Estimates for ideal, clean interfaces

- Pm-3m Ti3InN(100) on F-43m CuI(110): estimated r²SCAN+rVV10 (remark: this method failed a lab check: work of separation) work of interfacial separation 1.43 J/m²
- CdCN<sub>2</sub> (01-12) [R-3m] covered by ZrB<sub>12</sub> (100) [Fm-3m]: estimated r²SCAN+rVV10 (remark: this method failed a lab check: work of separation) work of interfacial separation 1.41 J/m²
- CaPtF<sub>6</sub> (01-12) [R-3] covered by Mo (110) [Im-3m]: estimated r²SCAN+rVV10 (remark: this method failed a lab check: work of separation) work of interfacial separation 2.93 J/m²
- NiSb<sub>2</sub> (010) [Pnnm] covered by Cu (100) [Fm-3m]: estimated r²SCAN+rVV10 work of interfacial separation 1.93 J/m²
- WSe<sub>2</sub> (0001) [P6<sub>3</sub>/mmc] covered by NbB<sub>2</sub> (10-11) [P6/mmm]: estimated r²SCAN+rVV10 (remark: this method failed a lab check: work of separation) work of interfacial separation 0.6 J/m²
- RbLuSe<sub>2</sub> (0001) [R-3m] covered by NaYS<sub>2</sub> (0001) [R-3m]: estimated r²SCAN+rVV10 work of interfacial separation 1.05 J/m²
- HfS<sub>3</sub> (001) [P2<sub>1</sub>/m] covered by ScSi (111) [Cmcm]: estimated r²SCAN+rVV10 (remark: this method failed a lab check: work of separation) work of interfacial separation 0.99 J/m²
- P-421c Pd4S(110) on P42/mnm CoF2(101): estimated r²SCAN+rVV10 (remark: this method failed a lab check: work of separation) work of interfacial separation 1.09 J/m²
- Y<sub>4</sub>C<sub>5</sub> (110) [Pbam] covered by LiPb (10-11) [R-3m]: estimated r²SCAN+rVV10 work of interfacial separation 1.33 J/m²
- RuGa<sub>2</sub> (001) [Fddd] covered by BaCu<sub>2</sub>S<sub>2</sub> (001) [Pnma]: estimated r²SCAN+rVV10 work of interfacial separation 2.14 J/m²
- Pm-3m YMg(110) on F-43m ScPtSb(110): estimated r²SCAN+rVV10 (remark: this method failed a lab check: work of separation) work of interfacial separation 2.17 J/m²
- VB<sub>2</sub> (10-12) [P6/mmm] covered by Cr (100) [Im-3m]: estimated r²SCAN+rVV10 work of interfacial separation 4.79 J/m²
- YMg (110) [Pm-3m] covered by TaC (100) [Fm-3m]: estimated r²SCAN+rVV10 work of interfacial separation 2.62 J/m²
- Sr<sub>3</sub>BiN (100) [Pm-3m] covered by Rb<sub>2</sub>TeCl<sub>6</sub> (100) [Fm-3m]: estimated r²SCAN+rVV10 work of interfacial separation 0.51 J/m²
- Bi (0001)/baddeleyite-type HfO<sub>2</sub> (−111): estimated r²SCAN+rVV10 (remark: this method failed a lab check: a work of adhesion's change between two substrates) work of separation (WoS) 0.41 J/m²
- I4/mmm WSi2(001) on P-3m1 Ag2F(10-10): estimated r²SCAN+rVV10 work of interfacial separation 2.36 J/m²